Estimated by a model fitted to DFT

| compound | functional | remark | work of separation [J/m²] |
|---|---|---|---|
| B2 YAg(100) on cubic InP(100) | ML-predicted r2SCAN+rVV10 | this method failed a lab check: work of separation | 3.2 |
| Pm-3m YPd3(111) on P-3m1 TiS2(0001) | ML-predicted r2SCAN+rVV10 | this method failed a lab check: work of separation | 2 |
| film of AgMg(110) on quartz-structured GeO2(0001) | ML-predicted r2SCAN+rVV10 | this method failed a lab check: a work of adhesion's change between two substrates | 0.6 |
| P63/mmc NiSb(10-10) on P6/mmm ThNi2(0001) | ML-predicted r2SCAN+rVV10 | - | 3 |
| Cmcm ZrSi(001) on P-62m Pt2Ge(11-21) | ML-predicted r2SCAN+rVV10 | - | 3.9 |
| L12 NbRh3(100) on tetragonal Hf3Ge2(110) | ML-predicted r2SCAN+rVV10 | - | 5 |
| Im-3m V(110) on P-3m1 ZrTe2(0001) | ML-predicted r2SCAN+rVV10 | - | 1.8 |
| AgMg(110) on LaPO4(010) (monazite structure) | ML-predicted r2SCAN+rVV10 | this method failed a lab check: a work of adhesion's change between two substrates | 0.6 |